Surrogate-model predictions

Im-3m Nb(110) on Fd-3m NdMg2(100) by estimated r2SCAN+rVV10 → work of separation 2.56 J/m²
hexagonal MoN(10-10) grown on cubic LaPd3(110) by estimated r2SCAN+rVV10 → work of separation 2.89 J/m²
B2 ThTe(110) grown on hexagonal PbI2(0001) by estimated r2SCAN+rVV10 (remark: this method failed a lab check: work of separation) → work of separation 0.6 J/m²
I4/mcm Mo2B(001) on Cmcm YSi(111) by estimated r2SCAN+rVV10 → work of separation 3.5 J/m²